Estimated by a model fitted to DFT

compound  method  remark  work of separation [J/m²]
Cmcm YGe(010) on R-3m CdCl2(0001)  ML-r²SCAN+rVV10  this method failed a lab check: work of separation  0.63
Pnma PtGe(001) on P63/mmc Ta4AlC3(0001)  ML-r²SCAN+rVV10  -  3.59
film of Cu(110) on Lu(10-11)  ML-r²SCAN+rVV10  -  3.46
film of Pt2Si(101) on NbB2(0001)  ML-r²SCAN+rVV10  -  4.2